Rough figures, taken from calculations and perturbed at random

When a Ga atom occupying a Zr site paired with Nb replacing a Zr atom in monoclinic ZrO2 is calculated with approximate HSE06, the reaction energy gain for Ga_Zr(0) + Nb_Zr(+1) → Ga_Zr–Nb_Zr(+1) is 0.05 eV.

When the N_O substitutional defect with the Al-on-Si substitution as its nearest neighbour in HfSiO4 (space group I41/amd) is calculated with approximate HSE06 (remark: the host may rearrange around Al_Si–N_O(+2)), the reaction energy gain for Al_Si(0) + N_O(+2) → Al_Si–N_O(+2) is 3.19 eV.

We ran approximate HSE06 on Li occupying one Ga site immediately neighbouring Li occupying one Ga site in β-Ga2O3 (remark: Li_Ga–Li_Ga(-4) may not be converged) and found that its association energy for Li_Ga(-2) + Li_Ga(-2) → Li_Ga–Li_Ga(-4) is -1.65 eV.

When Sn at a Hf site paired with Zr replacing a Hf atom in monoclinic HfO2 is calculated with approximate HSE06, the binding energy for E_F pinned at the conduction band's bottom is 0.02 eV.

When Al occupying one Ge site immediately neighbouring a single O vacancy in α-quartz GeO2 is calculated with approximate HSE06 (remark: a lower state of Al_Ge–v_O(+2) may be missing), the binding energy of the +2 complex is 0.23 eV.

We ran approximate HSE06 on an empty Al lattice site directly beside Ge occupying one Al site in α-Al2O3 (remark: Ge_Al–v_Al can rearrange into a lower defect; v_Al can rearrange into a lower defect) and found that its complex binding energy, Ge_Al(+1) + v_Al(-1) → Ge_Al–v_Al(0) is 1.12 eV.

We ran approximate HSE06 on the nearest-neighbour pair of Be on the Si sublattice and the Be-on-Si substitution in 4H-SiC (remark: Be_Si–Be_Si can rearrange into a lower defect) and found that its complex binding energy, Be_Si(-2) + Be_Si(-1) → Be_Si–Be_Si(-3) is -0.85 eV.

When Be on Ga's site next to a vacancy of Ga in CuAu-type InGaAs2 (an ordered alloy) is calculated with approximate HSE06 (remark: Be_Ga–v_Ga can rearrange into a lower defect; v_Ga can rearrange into a lower defect), the pair binding energy at total charge -3 is -0.58 eV.

We ran approximate HSE06 on the nearest-neighbour pair of substitutional Sc on the Hf site and a single Sc atom replacing Hf in Hf0.5Zr0.5O2 in hafnia's polar orthorhombic form, with Hf and Zr in alternate (001) planes and found that its E_B (neutral) is 0.68 eV.

We ran approximate HSE06 on Au on the Si sublattice directly beside one Si atom in an interstitial position in diamond cubic Si (space group Fd-3m) and found that its binding energy evaluated at the conduction band's bottom is 2.82 eV.

When Li on Ga's site next to interstitial F in wurtzite GaN is calculated with approximate HSE06 (remark: Li_Ga–F_i can rearrange into a lower defect; F_i can rearrange into a lower defect), the fixed-charge binding energy (q = -3) is -0.48 eV.

We ran approximate HSE06 on a vacancy of Mg next to a vacancy of Mg in rock-salt MgO (remark: v_Mg–v_Mg(0) can rearrange into a lower defect; the host may rearrange around v_Mg–v_Mg(0)) and found that its association energy for v_Mg(0) + v_Mg(0) → v_Mg–v_Mg(0) is 1.31 eV.

We ran approximate HSE06 on a complex of a vacancy on the Se site and a missing Se atom in cubic ZnSe and found that its pair binding energy (v_Se(0) + v_Se(+2) → v_Se–v_Se(+2)) is -0.09 eV.

We ran approximate HSE06 on Cl occupying one S site and the Re_Mo substitutional defect on neighbouring sites in 2H-MoS2 (remark: the donor level of Re_Mo is probably too deep) and found that its defect-pair binding energy for Cl_S(0) + Re_Mo(+1) → Cl_S–Re_Mo(+1) is 0.48 eV.

We ran approximate HSE06 on N substituting for O paired with W in place of one In atom in InGaZnO4 (space group P2/m) (an ordered alloy) (remark: N_O–W_In(+5) is lower with its parts further apart; the host may rearrange around N_O–W_In(+5); N_O–W_In(+5) may not be converged; the host may rearrange around N_O(+2); W_In(+3) may not be converged) and found that its fixed-charge binding energy for N_O(+2) + W_In(+3) → N_O–W_In(+5) is -0.09 eV.

When S on Ge's site next to Sn on Ge's site in diamond-cubic Ge (space group Fd-3m) is calculated with approximate HSE06, the binding energy associated with S_Ge(+1) + Sn_Ge(0) → S_Ge–Sn_Ge(+1) is 0.2 eV.

When a nearest-neighbor pair of a vacant Al site and C replacing a N atom in wurtzite AlN is calculated with approximate HSE06 (remark: C_N–v_Al can rearrange into a lower defect; v_Al can rearrange into a lower defect), the charge-conserving binding energy for C_N(-1) + v_Al(-2) → C_N–v_Al(-3) is 0.12 eV.